# Learned estimates of DFT results for known or invented materials

With ML-r²SCAN+rVV10, we obtain for boron aluminum bismuth oxynitride glass (B$_{0.51}$Al$_{0.42}$Bi$_{0.07}$O$_{1.167}$N$_{0.222}$) (remark: a learned potential made the glass) a mass density (ρ) of 3.14 g/cm^3.

With ML-r2SCAN meta-GGA, we obtain for a Mg$_3$In$_3$N$_5$(001) slab [P2/m] a specific surface energy of 0.86 J/m2.

With ML-r²SCAN+rVV10, we obtain for O and N on each other's sites in C23H40N2O5 [P1] (charge: 0) an energy cost of swapping two nearby atoms of 0.51 eV.

Calculations on Ca2LuWO6 [C2/m] with ML-r²SCAN+U (remark: without LO-TO splitting) yield a top zone-centre optical mode of 811 cm^-1.

With ML-r²SCAN+rVV10, we obtain for NaYRuH6 [F-43m] an isotopically pure average lattice thermal conductivity at room temperature (r2SCAN, BTE) of 13.5 W/mK.

With ML-r2SCAN meta-GGA, we obtain for TaIr$_2$Si$_2$ [Pnnm] a bare plasma frequency ω$_{pl}$ of 3.00 eV.

With ML-r2SCAN meta-GGA, we obtain for SrPtSn2 [Cmcm] a bare plasma frequency ω$_{pl}$ of 4.34 eV.

With ML-r2SCAN meta-GGA, we obtain for a LiLaTe$_2$(11-20) slab [R-3m] a VBM depth below vacuum of 5.02 eV.

Calculations on ordered Hg$_{0.75}$Zn$_{0.25}$Te [Pmn2$_1$] with ML-r²SCAN+rVV10 yield a formation energy per atom of -0.23 eV/atom.

Calculations on AuCsBr3 [C2/m] with ML-r²SCAN+rVV10 (remark: without LO-TO splitting) yield a top zone-centre optical mode of 238 cm^-1.

Calculations on crystalline W3TaC4 on amorphous Al2O3 with 7 O/nm² between them with ML-r2SCAN meta-GGA (remark: a learned potential made the glass; this method failed a lab check) yield an effective work function of 4.67 eV.

Calculations on crystalline Zr$_3$ScN$_4$ deposited on Al$_2$O$_3$, with 2 interfacial O atoms per nm² with ML-r2SCAN meta-GGA (remark: a learned potential made the glass) yield a rigid work of separation of 3.46 J/m2.

With ML-r²SCAN with HSE06 band edges, we obtain for Er$_5$Ga$_3$ on top of Ge (110) (remark: this method failed a lab check; 4f levels left out) a Schottky barrier Φ$_n$ of 0.50 eV.

Calculations on SnNbMoO$_6$ [P4$_2$nm] with ML-r²SCAN+U (remark: without LO-TO splitting) yield a top zone-centre optical mode of 786 cm^-1.

Calculations on K (110)/diamond-structured C (110) with ML-r²SCAN+rVV10 (remark: this method failed a lab check) yield an interface separation energy of 1.47 J/m2.

With ML-r²SCAN+rVV10 with HSE06 band edges, we obtain for substitutional magnesium on the gallium site (MgGa) in ordered In$_{0.5}$Ga$_{0.5}$As [P-4m2] (growth conditions most conducive to defect formation) (remark: further charges may be stable) a defect formation energy with E$_F$ halfway between the VBM and CBM of 0.34 eV.